Estimates for ideal, clean interfaces

Cmcm BaPd(010) on P4/mmm NbIr(110) by ML-r2SCAN+rVV10 → interfacial work of separation 1.91 J/m²
cubic LaB6(111) on orthorhombic LaBO3(011) by ML-r2SCAN+rVV10 (remark: this method failed a lab check: work of separation) → interfacial work of separation 0.98 J/m²
cubic ZrO2(111) on rhombohedral ScCl3(0001) by ML-r2SCAN+rVV10 → interfacial work of separation 0.33 J/m²
Fm-3m Mg2Sn(110) on I41/a CaWO4(101) by ML-r2SCAN+rVV10 → interfacial work of separation 0.78 J/m²